The numbers that follow are not calculations or measurements: all are machine-learned estimates of what the specified method would give. Some random noise has been added.

The short answer is that the surrogate r²SCAN relaxed work of separation for N-terminated ε-Fe2N-structured Ta2N(-12-11) coated with In(101), with hydrogen at 2.9 atoms per nm² at the boundary (remark: not checked against measurements) is 1.0 J m⁻².
Next is the interface between NiAl(110) and β-YF3-structured YF3(010) containing oxygen at a dose of 3.6e14 cm^-2 (remark: this method failed a lab check: a work of adhesion's change between two substrates), where surrogate r2SCAN+rVV10 puts the interfacial work of separation (both surfaces relaxed, impurity retained by the one that binds it more strongly) at 0.77 J m⁻².
Applied to Ge on Ga's site next to interstitial Zn in β-Ga2O3 (C2/m), surrogate HSE gives the complex binding energy (neutral defects, > 0 is attractive) as -0.1 eV.
In this work, the work of separation (relaxed separated slabs minus the joined interface, per unit area, with the impurity on its preferred side) for Ru(0001) on B-terminated aluminium diboride-structured HfB2(0001) with chlorine impurities at 6.7e14 cm⁻² where the two meet (remark: this method has passed no lab check, and failed one on pairs that react) at the surrogate r2SCAN+rVV10 level is 0.76 J m⁻².
The predicted pairing energy (positive means attraction) for neutral defects for a complex of an As-for-N substitution and B at an interstitial site in GaN, using surrogate HSE, is 0.28 eV.
Question: For a Fe–Zr defect pair (Fe_{Si}–Zr_{i}) in zinc-blende Si0.5Ge0.5 (alloy in an ordered configuration), what is the binding energy of the complex for neutral pair from neutral constituents (energy cost of separating the pair) in surrogate HSE? Answer: about 2.13 eV.
For reference, the surrogate r²SCAN best-site segregation energy for a substitutional aluminum atom at the SiGe(001) face beneath a layer of a-SiO1.22N0.52 (remark: an idealized interface; a learned potential made the glass) is -0.8 eV.
[surrogate HSE] The complex binding energy (neutral pair from neutral constituents, > 0 is attractive) for Fe on Ge's site next to W on Ge's site in zinc-blende SiGe (F-43m, an ordered alloy) is 0.3 eV.
Next is Hf2Si (CuAl2 type) on Ge(001) with a substitutional tin atom at the interface (remark: an idealized interface), where surrogate r²SCAN puts the dopant segregation energy (best interface site relative to the semiconductor interior, negative if the interface is preferred) at -0.3 eV.
With surrogate r2SCAN+rVV10, the film-substrate work of separation (including relaxation, with the impurity remaining on the surface where it is more stable) for Ni(111) in contact with Pt-terminated delafossite-structured PtCoO2(0001) across an interface containing carbon at 3/4 monolayer coverage (remark: this method has passed no lab check, and failed one on pairs that react) is 5.2 J m⁻².
Applied to a N$_{\mathrm{Si}}$-As$_{\mathrm{Ge}}$ pair in zinc-blende SiGe (an ordered alloy), surrogate HSE gives the binding energy of the complex (isolated defects minus complex) for neutral defects as about 1.2 eV.
For the Sc–Mn complex (Sc(Si)–Mn(i)) in diamond cubic silicon (Fd-3m), the binding energy (positive if they attract) (between neutral defects) expected from surrogate HSE is 2.3 eV.
For reference, the surrogate HSE E$_b$ (neutral defects, energy released on pairing) for a Sn-for-Ge substitution adjacent to an Al interstitial defect in zinc-blende Si$_{0.5}$Ge$_{0.5}$ (chemically ordered alloy) is 0.2 eV.
Going by surrogate r2SCAN+rVV10, the film-substrate work of separation (including relaxation, with the impurity remaining on the surface where it is more stable) for an overlayer of In(101) on Al-terminated aluminium diboride-structured AlB2(0001) with fluorine at 2.9 atoms per nm² at the buried interface (remark: this method has passed no lab check, and failed one on pairs that react) should be 0.7 J m⁻².
Note that the surrogate HSE binding energy of the complex (neutral pair from neutral constituents, energy released on pairing) for Te_Ge-Zr_i in α-germanium is about 0.97 eV.
